Learned estimates of DFT results for known or invented materials:

BaBi2Al2O7 (C2)
functional: ML-r²SCAN
vibrational free energy (600 K): -74 meV/atom

K2Mo2SiO8F2 (I41/amd)
functional: ML-r²SCAN
vibrational free energy (600 K): -64 meV/atom

BaAs2F12 (P-1)
functional: ML-r²SCAN+rVV10
vibrational free energy (600 K): -74 meV/atom

chalcopyrite-ordered GaSb0.5As0.5
functional: ML-r²SCAN+rVV10
vibrational free energy (600 K): -165 meV/atom

MnTaO4 (Cmmm)
functional: ML-r²SCAN+U
vibrational free energy (600 K): -39 meV/atom

Mn2TiSn2O8 (C2/m)
functional: ML-r²SCAN
vibrational free energy (600 K): -46 meV/atom

Li3CoMo2O6(AsO4)2 (P-1)
functional: ML-r²SCAN
vibrational free energy (600 K): -30 meV/atom

CeO2F (C2221)
functional: ML-r²SCAN+rVV10
vibrational free energy (600 K): -81 meV/atom

Sc5La4Ge6 (Immm)
functional: ML-r²SCAN
vibrational free energy (600 K): -179 meV/atom

VAsO4 (P-1)
functional: ML-r²SCAN+U
vibrational free energy (600 K): -25 meV/atom

BaInAsO (P63mc)
functional: ML-r²SCAN
vibrational free energy (600 K): -168 meV/atom

Ca3Cd(SeO3)4 (Pbca)
functional: ML-r²SCAN+U
vibrational free energy (600 K): -72 meV/atom